Machine-learning estimates for possibly hypothetical materials (not calculations)

KAgFe₂S₄ [C2]
functional: ML-hybrid DFT (HSE06)
estimated bandgap: 1.90 eV